Estimates, from a fitted model

# ML-estimated E_g [electron volts]; ML-estimated enthalpy of formation [eV/atom]
ZrTl4Si2Cd2Se10: 1.82 -0.69
FeS0.93Se0.07: 0.72 -0.52
La3AgSn0.7Ge0.3S7: 2.44 -1.7
NiYbPO5: 3.60 -2.8
Fe0.1Al0.9RhO3: 2.11 -2.1
N4PbS3: 2.71 0.42
Rb1.98Cs0.02BaNb2Se11: 1.53 -1.0
KScGa0.3Al1.7S6: 2.76 -1.5
Ni2TeWO7: 3.05 -1.6
Ta0.5Hf0.4N0.6O1.5: 2.31 -2.7
Ga3BS6: 3.34 -0.9
CsK2LiTbCl7: 6.84 -2.4
Ba2CaWS6: 1.71 -1.7
Na5.34Li0.66PSe5Cl: 2.66 -1.2
Mn0.51Zn0.49PbN2: 0.70 0.13
Sm0.15In0.85AgO2: 2.82 -1.4
Bi3O4F: 2.95 -1.5
RbGeAg3Se4: 1.57 -0.47
CsH3S2O6: 6.60 -1.3
Hg3(TaS4)2: 1.90 -0.62
Sc10Mo3O24 (space group C2): 3.16 -3.3
GaSb0.99N0.01: 0.59 -0.20
InAgTeO: 0.84 -0.76
Nb0.64As0.36Se2: 0.89 -0.65
TiZnLi2S4: 2.35 -1.3
Cr0.97Ta0.03P4: 0.04 -0.33
Na3TaO4: 4.69 -2.6
Al4Ba7Se13 (space group C2/c): 2.90 -1.9
CoGa3S6: 2.39 -0.8
AuAg2Br5: 1.22 -0.36
Tc0.05Kr0.95: 8.03 -0.70
Sn0.1Hg2Ge0.9Se4: 1.17 -0.30